Estimated by a model fitted to DFT

formula	system	functional	migration barrier [eV]
4H-silicon carbide	migration of the La$_{C}$–Va$_{C}$ pair, q=-2	estimated r2SCAN	4.36